orthorhombic RhNdSe3 (#63) by ML-r2SCAN meta-GGA (remark: 4f levels left out) → predicted E_gap 0.1 eV
GeMo gate on a-ZrO2 by ML-r2SCAN meta-GGA (remark: a learned potential made the glass) → unrelaxed work of separation 0.9 J m-2
glassy As32Te55S13 by an ML model of a learned potential → ρ 5.1 g/cm3
monoclinic Al2Ba3Pd4Ge2SiS12 (#5) by ML-r2SCAN meta-GGA → E_f -1.2 eV per atom